Surrogate-model predictions

estimated r2SCAN+rVV10 predicts that the Ti2AlN (0001) [P63/mmc]/Ta2N (10-10) [P-31m] interface has an ideal work of separation of 4.45 J/m².

estimated r2SCAN+rVV10 predicts that the TiSe (10-10) [P63/mmc]/SrNiF6 (11-20) [R-3m] interface (remark: this method failed a lab check: work of separation) has an ideal work of separation of 2.55 J/m².

estimated r2SCAN+rVV10 predicts that P63/mmc NiSb(10-10) on I-42d CuGaS2(110) (remark: this method failed a lab check: work of separation) has an ideal work of separation of 0.88 J/m².

estimated r2SCAN+rVV10 gives the SrPd5 (10-10) [P6/mmm]/SrSn (010) [Cmcm] interface an ideal work of separation of 2.27 J/m².

estimated r2SCAN+rVV10 gives P213 RhSi(110) on I-4 BAsO4(100) (remark: this method failed a lab check: work of separation) an ideal work of separation of 1.15 J/m².

estimated r2SCAN+rVV10 gives the YSi2 (103) [I41/amd]/TbMg (100) [Pm-3m] interface an ideal work of separation of 2.57 J/m².

estimated r2SCAN+rVV10 gives the Hf5Ge3 (10-10) [P63/mcm]/Bi2SiO5 (100) [Cmc21] interface (remark: this method failed a lab check: work of separation) an ideal work of separation of 4.1 J/m².

estimated r2SCAN+rVV10 gives I-43d Y2C3(110) on Fm-3m NaCl(100) (remark: this method failed a lab check: work of separation) an ideal work of separation of 0.69 J/m².

estimated r2SCAN+rVV10 predicts that the Nb (110) [Im-3m]/TaO2 (100) [P42/mnm] interface has an ideal work of separation of 2.46 J/m².

estimated r2SCAN+rVV10 predicts that Fm-3m Rb2S(110) on R-3 SbI3(01-12) has an ideal work of separation of 0.63 J/m².

estimated r2SCAN+rVV10 predicts that the Ti (0001) [P63/mmc]/Bi4Te3 (10-14) [R-3m] interface (remark: this method failed a lab check: work of separation) has an ideal work of separation of 2.63 J/m².

estimated r2SCAN+rVV10 gives the W2B (211) [I4/mcm]/LaCuOS (001) [P4/nmm] interface (remark: this method failed a lab check: work of separation) an ideal work of separation of 2.68 J/m².

estimated r2SCAN+rVV10 predicts that Pnma Co2Si(001) on Fm-3m PbF2(111) (remark: this method failed a lab check: work of separation) has an ideal work of separation of 0.85 J/m².

estimated r2SCAN+rVV10 predicts that I4/mmm VNi3(101) on Fm-3m PtIn2(111) has an ideal work of separation of 3.23 J/m².

estimated r2SCAN+rVV10 gives the LaP (100) [Fm-3m]/AgSbF6 (100) [Ia-3] interface an ideal work of separation of 1.36 J/m².

estimated r2SCAN+rVV10 gives P4/mmm FePt(100) on P63/mmc Pm(0001) an ideal work of separation of 4.32 J/m².